Task: estimate the ML-r2SCAN with HSE06 band edges result for a VZn3/6H-SiC(000-1) stack (remark: this method failed a lab check).
Answer: Schottky barrier height for electrons 1.46 eV

Task: estimate the ML-r2SCAN with HSE06 band edges result for a V2C/ZnS(001) stack (remark: this method failed a lab check).
Answer: Schottky barrier height for electrons 1.01 eV

Task: estimate the ML-r2SCAN with HSE06 band edges result for a V2C/Si(001) stack, with W segregation (remark: this method failed a lab check).
Answer: Schottky barrier height for electrons 0.47 eV

Q: What does ML-r2SCAN with HSE06 band edges give for a RhAs/6H-SiC(0001) stack (remark: this method failed a lab check)?
A: The Schottky barrier height for electrons is 1.12 eV.